Estimates, from a fitted model

# ML-estimated formation enthalpy [eV/at.]; ML-estimated Debye temperature θ_D [K]; ML-estimated volume modulus [gigapascals]; ML-estimated volume per atom [Å^3]; ML-estimated Young's modulus [GPa]
RbReS₄: -0.68 154 14.9 27 19.3
TiIn: -0.24 343 97 19.1 149
Ca6Zr6Nb3N17: -1.58 548 153 13.3 262
LiReSiO₆: -2.19 447 79 11.0 129
CeAs₆: -0.49 256 57 23 81
orthorhombic KSF₅ (Pnma): -2.12 197 11.1 15.8 13.8
Ce0.8BaLu0.2O2.975: -3.53 365 108 16.7 140
CeO₃: -2.86 384 128 13.2 144
CuMgS₂: -0.92 317 70 19.0 58
DyFeS₃: -1.45 303 81 19.1 98
AgTbO₂: -2.49 267 114 16.7 88
Ag₃Sr₇: -0.17 153 19.8 40 20.3
CsCdHg₃Br₆: -0.95 109 15.9 33 19.0
cubic Cs₂NaNdF₆ (Fm-3m): -3.57 244 35.8 19.2 46.3
Zn₂Si: -0.06 413 77 17.4 125
Ho₂N₃: -1.46 395 152 13.7 217
DyS₅: -1.00 221 28.1 23 37.4
GdCl₂: -2.37 204 32.3 26 40.7
orthorhombic Lu₃FeO₇ (Amm2): -3.12 392 167 12.0 197
LiIrO₂: -1.28 365 139 9.8 148
SbSCl: -0.62 186 24.3 25 31.6
Nb₂SeO₈: -2.05 404 63 13.7 112
GaPd₃: -0.51 304 171 14.4 162
NiPd₂O₅: -0.70 414 143 10.6 167
Ca₀.₃₃Y₀.₀₉F₂.₆₇: -1.80 228 14.2 15.7 19.6
GaFe2: -0.13 394 142 12.5 167
EuMg₈Sb₂P₄: -0.84 334 48.4 24 77
Gd₈In₃Rh: -0.54 193 52 28 71
Er₀.₁Eu₀.₉O₀.₉₆: -3.19 339 108 16.8 139
Sr3Ga2: -0.38 183 26.3 36 28.6
Dy₂Ga: -0.56 231 61 26 82
Ag(KS)2: -0.93 216 25.0 28 31.5